# Approximate values from a learned model for real and hypothetical materials (not calculations)

Compound & Symmetry & Method & Remark & Top optical phonon [cm-1] \\
\hline
orthorhombic Ca5As2O2 & #46 & ML-r2SCAN+rVV10 & without LO-TO splitting & 474 \\
rhombohedral BaVCr2O8 & #148 & ML-r2SCAN+U & without LO-TO splitting & 926 \\
GdPtBi & F-43m & ML-r2SCAN+rVV10 & without LO-TO splitting & 134 \\
Cu2ZnSiTe2S2 & C2 & ML-r2SCAN & without LO-TO splitting & 449 \\
cubic Pa3P4 & #220 & ML-r2SCAN & without LO-TO splitting & 305 \\
Ca2LaTaO6 & Pc & ML-r2SCAN & without LO-TO splitting & 756 \\
Bi2Si3O9 & R3m & ML-r2SCAN & without LO-TO splitting & 1078 \\
orthorhombic CuKO & #63 & ML-r2SCAN+rVV10 & without LO-TO splitting & 634 \\
trigonal CoTeAsO6 & #163 & ML-r2SCAN+U & without LO-TO splitting & 733 \\
tetragonal AuPd6Zn3Nb2 & #111 & ML-r2SCAN & without LO-TO splitting & 216 \\
GaTiF6 & P-1 & ML-r2SCAN+U & without LO-TO splitting & 634 \\
SrGa2Te4 & Cccm & ML-r2SCANh & without LO-TO splitting & 237 \\
SrV10O15 & Cmce & ML-r2SCAN+U & without LO-TO splitting & 683 \\
triclinic Hf15PbO32 & #1 & ML-HSE06 & without LO-TO splitting & 778 \\
tetragonal Cu3YSc2O6 & #123 & ML-PBEsol+U & without LO-TO splitting & 718 \\
hexagonal OsCr2CsO6 & #182 & ML-r2SCAN+U & without LO-TO splitting & 733 \\